Read every value below as a machine-learned estimate of what the stated method would give, not as a calculation or measurement. Some random noise has been added.

System: wurtzite BeO with one In atom in place of a host Be atom sitting right next to a single Ge atom replacing Be; functional: ML-estimated HSE06; pair binding energy (energy of the isolated neutral defects minus that of the neutral pair): 0.1 eV.
Modelling one S atom in place of a host Ge atom adjacent to one Bi atom in place of a host Ge atom in SiGe with ML-estimated HSE06, one finds that the binding energy (drop in energy from two distant neutral defects to one neutral pair) is 0.1 eV.
Method: ML-estimated r2SCAN; property: interfacial work of separation (both surfaces relaxed, impurity retained by the one that binds it more strongly); structure: the Cu(111)/Mo2N(001) (anti-anatase structure) stack with 3.7e14 N atoms per square centimetre between the layers (remark: not checked against measurements); value: 1.6 J/m2.
For a system consisting of an interstitial Al atom added to the Zn2V cluster in silicon (remark: all defects neutral), the ML-estimated HSE06 interstitial-to-cluster binding energy is 3.69 eV.
For Pd(001) in contact with Pd-ended delafossite-type PdCoO2(0001) across an interface containing Si at 10.9 atoms per nm² (remark: this method has passed no lab check, and failed one on pairs that react), the separation energy per unit area (after relaxation, impurity kept on the side that minimizes the energy) at the ML-estimated r2SCAN+rVV10 level of theory is about 5.7 J/m².
Note that the ML-estimated r2SCAN bulk-to-interface segregation energy for a single F interstitial located at the Ge(111)/Nb boundary (remark: an idealized interface) is -1.50 eV.
Next is Cr(110) deposited over Cr at a coverage of 3/4 ML on matlockite-type LaOBr(001) (remark: this method failed a lab check: a work of adhesion's change between two substrates), where ML-estimated r2SCAN+rVV10 puts the film-substrate work of separation (including relaxation, with the impurity remaining on the surface where it is more stable) at about 0.83 J/m².
The entry for Mn5Ge3 on SiGe(110) with the F interstitial at the interface (remark: an idealized interface) records the ML-estimated r2SCAN dopant segregation energy (best interface site relative to the semiconductor interior, negative if the interface is preferred) as -1.51 eV.
Turning to one Ag atom in an interstitial position located at the Si(111)/Ir2Si boundary (remark: an idealized interface), the ML-estimated r2SCAN interface segregation energy amounts to -2.75 eV.
The ML-estimated HSE06 result for the capture energy (drop in energy on adding one neutral interstitial to the neutral cluster) of a vacancy with four Sn on neighbouring lattice sites in Ge after capturing the Ti interstitial is 1.9 eV.
